Formula	Symmetry	Functional	Average imaginary part of the interband relative permittivity (800–2500 nm)
IrMnTa2	I4/mmm	ML-r2SCAN meta-GGA	40.6
PdTiZn	P4/nmm	ML-r2SCAN meta-GGA	40.7